Estimates, from a fitted model

# ML-estimated Debye temperature Θ_D [K]; ML-estimated formation enthalpy [eV/atom]; ML-estimated melting point T_m [K]; ML-estimated thermal conductivity [W/(m K)]; ML-estimated volume per atom [Å³]
Cr0.42Ru0.58: 437, 0.04, 1729, 17, 13.2
trigonal CdSTe (P-3m1, No. 164): 201, -0.40, 931, 1.0, 26
In0.44Ga0.56As: 281, -0.34, 1224, 9, 25
Cr3Ge7: 427, -0.03, 1100, 6.1, 14.8
Cr0.2Cu1.8Ca: 274, -0.08, 950, 33, 18.5
Au0.6Rh0.4Te2 (P-3m1): 184, -0.18, 1055, 10, 26
LaRuS3: 311, -1.4, 1599, 1.6, 19.6
cubic SiTi2 (Fd-3m, No. 227): 585, -0.71, 2400, 30, 15.6